Surrogate-model predictions

- NbRu (110)/Mg (0001) interface: ML-predicted r2SCAN+rVV10 work of interfacial separation 2.74 J m-2
- Hf5Al3N (0001)/Ti2O (0001) interface: ML-predicted r2SCAN+rVV10 work of interfacial separation 4.28 J m-2
- ZnF2 (101)/BaMg2Bi2 (0001) interface: ML-predicted r2SCAN+rVV10 work of interfacial separation 0.96 J m-2
- Ca (111) on a Ni2B (101) (CuAl2 type) substrate: ML-predicted r2SCAN+rVV10 (remark: this method has passed no lab check, and failed one on pairs that react) work of separation (WoS) 2.89 J m-2
- ScSe (100)/RuO2 (110) interface: ML-predicted r2SCAN+rVV10 work of interfacial separation 3.58 J m-2
- Cmcm ScGe(010) on Cmcm HfGe2(001): ML-predicted r2SCAN+rVV10 work of interfacial separation 2.02 J m-2
- AlB2-type YSi2 (10-11)/TlF (100) interface: ML-predicted r2SCAN+rVV10 (remark: this method failed a lab check: work of separation) work of interfacial separation 0.38 J m-2
- AgGaSe2 (101)/hexagonal CdS (10-10) interface: ML-predicted r2SCAN+rVV10 work of interfacial separation 0.44 J m-2
- Rh(001) on ZrSi(210) (FeB structure): ML-predicted r2SCAN+rVV10 (remark: this method has passed no lab check, and failed one on pairs that react) work of separation (WoS) 5.04 J m-2
- Ni2B (101)/BiS2 (110) interface: ML-predicted r2SCAN+rVV10 (remark: this method failed a lab check: work of separation) work of interfacial separation 1.95 J m-2
- SrAg5 (10-10)/SnO2 (101) interface: ML-predicted r2SCAN+rVV10 (remark: this method failed a lab check: work of separation) work of interfacial separation 2.43 J m-2
- Au (111)/Bi2Al4O9 (010) interface: ML-predicted r2SCAN+rVV10 (remark: this method failed a lab check: work of separation) work of interfacial separation 0.38 J m-2